Estimates, from a fitted model

Columns: ML-estimated Young's modulus [GPa]; ML-estimated point of fusion [kelvin]; ML-estimated incompressibility [GPa]; ML-estimated Debye temperature [kelvin]; ML-estimated thermal conductivity κ [W/(m K)]
SnPt₂C (tin platinum carbide): 155 1382 181 240 20
HfTa2: 117 2577 147 190 19
Si2V2C3N: 367 2101 220 800 22
tetragonal Fe₃.₄Au₀.₆N₀.₉₅ (iron gold nitride) (I4/mcm, #140): 170 1325 176 330 7.9
CsYbO2: 100 1961 78 270 2.5
Sr(HO)2: 48.4 1016 31.8 340 8
Zr₀.₅C₀.₅N₀.₉₃₅: 126 1889 133 430 13
MnB₂As₂H₁₄: 22.1 420 15.5 270 1.8
Nb(MnC)₂: 299 2137 208 570 20
HfNbTaTiVN5: 419 2495 280 580 12
EuCo0.3Ni1.7As2: 98 1454 67 230 11
Nb₂In₀.₇₅Sn₀.₂₅C (niobium indium tin carbide): 237 2065 170 400 16
intermetallic Hf₀.₃Zr₀.₇Al: 183 1945 112 390 20
Al₂Ge₄O₁₁: 94 1419 56 430 9
Y6SO12: 167 2242 148 490 3.5
HfNbTaTiPtC₅: 345 2516 265 470 13